Estimated by a model fitted to DFT

With surrogate r2SCAN, we obtain for v_O-mediated S_O diffusion in zircon-type ZrSiO₄ (I4₁/amd, tetragonal) (q = -2) a migration barrier of 4.14 eV.

With ML-r2SCAN, we obtain for interstitial Ge diffusion in rock-salt MgO (Fm3̄m, cubic) (q = -2) a migration barrier of 1.2 eV.

With surrogate HSE06, we obtain for B migration by the interstitial mechanism in Si (Fd-3m) (diamond-cubic, charge 0) a migration barrier of 0.79 eV.

Calculations on interstitial He diffusion in fcc Au (Fm3̄m, cubic) with ML-estimated r2SCAN yield a migration barrier of 0.2 eV.

Calculations on interstitial Ge diffusion in orthorhombic YF₃ (Pnma, orthorhombic) (q = -2) with ML-predicted r2SCAN yield a migration barrier of 0.92 eV.

Calculations on interstitial Ni diffusion in polar orthorhombic HfO₂ (Pca2₁, orthorhombic) (q = +1) with surrogate r2SCAN yield a migration barrier of 1.71 eV.

With surrogate r2SCAN, we obtain for interstitial Ni diffusion in β-Ga₂O₃ (C2/m, monoclinic) (q = 0) a migration barrier of 0.31 eV.

Calculations on v_As-mediated S_As diffusion in zinc-blende GaAs (F4̄3m, cubic) (q = 0) with ML-predicted HSE06 yield a migration barrier of 2.71 eV.

With ML-predicted r2SCAN, we obtain for interstitial Sn diffusion in bixbyite Sc₂O₃ (Ia3̄, cubic) (q = +2) a migration barrier of 1.65 eV.

Calculations on interstitial B diffusion in bixbyite Y₂O₃ (Ia3̄, cubic) (q = +1) with ML-predicted HSE06 yield a migration barrier of 1.52 eV.

With ML-predicted r2SCAN, we obtain for v_O-mediated C_O diffusion in bixbyite In₂O₃ (Ia3̄, cubic) (q = +2) a migration barrier of 1.78 eV.

With ML-r2SCAN, we obtain for interstitial Ta diffusion in diamond-cubic Ge (Fd3̄m, cubic) (q = +1) a migration barrier of 1.57 eV.

Calculations on Mo migration by the interstitial mechanism in Cu2O (Pn-3m) (cuprite, charge +2) with ML-HSE06 yield a migration barrier of 0.9 eV.

With ML-r2SCAN, we obtain for v_Cd-mediated Sb_Cd diffusion in zinc-blende CdTe (F4̄3m, cubic) (q = -1) a migration barrier of 1.36 eV.

With estimated r2SCAN, we obtain for interstitial Lu diffusion in wurtzite AlN (P6₃mc, hexagonal) (q = +3) a migration barrier of 1.55 eV.

With ML-r2SCAN, we obtain for interstitial Mn diffusion in α-quartz GeO₂ (P3₁21, trigonal) (q = +1) a migration barrier of 0.31 eV.

With ML-predicted r2SCAN, we obtain for interstitial Co diffusion in anatase TiO₂ (I4₁/amd, tetragonal) (q = +2) a migration barrier of 0.78 eV.

Calculations on interstitial N diffusion in bcc Nb (Im3̄m, cubic) with ML-r2SCAN yield a migration barrier of 1.41 eV.

With ML-predicted HSE06, we obtain for interstitial Mn diffusion in 4H-SiC (P6₃mc, hexagonal) (q = 0) a migration barrier of 2.41 eV.

With ML-r2SCAN, we obtain for interstitial Fe diffusion in wurtzite ZnO (P6₃mc, hexagonal) (q = 0) a migration barrier of 0.71 eV.

Calculations on interstitial C diffusion in zinc-blende ZnSe (F4̄3m, cubic) (q = +2) with ML-predicted r2SCAN yield a migration barrier of 0.81 eV.

With estimated HSE06, we obtain for interstitial Br diffusion in rhombohedral TaLiO₃ (R3c, rhombohedral) (q = +3) a migration barrier of 2.18 eV.

With surrogate r2SCAN, we obtain for interstitial W diffusion in wurtzite GaN (P6₃mc, hexagonal) (q = +1) a migration barrier of 1.19 eV.

Calculations on v_Be-mediated Ge_Be diffusion in wurtzite BeO (P6₃mc, hexagonal) (q = 0) with ML-estimated r2SCAN yield a migration barrier of 2.38 eV.